According to ML-r2SCAN with hybrid band edges, the amorphous In0.7Lu0.3O0.91N0.39/4H-SiC insulator-semiconductor interface (remark: a learned potential made the glass; this method failed a lab check) has a conduction-edge offset (In0.7Lu0.3O0.91N0.39 minus 4H-SiC) of -1.85 eV. According to ML-r2SCAN with hybrid band edges, the amorphous Nb0.6Er0.4O2.1/GaN insulator-semiconductor interface (remark: a learned potential made the glass; this method failed a lab check; 4f levels left out) has a conduction-edge offset (Nb0.6Er0.4O2.1 minus GaN) of 1.02 eV. At the ML-r2SCAN with hybrid band edges level, amorphous SmNbO4 on 4H-SiC (remark: a learned potential made the glass; this method failed a lab check; 4f levels left out) shows a conduction-edge offset (SmNbO4 minus 4H-SiC) of -0.22 eV. According to ML-r2SCAN with hybrid band edges, amorphous BaO on InGaSb2 (remark: a learned potential made the glass; this method failed a lab check) has a conduction-edge offset (BaO minus InGaSb2) of 1.87 eV.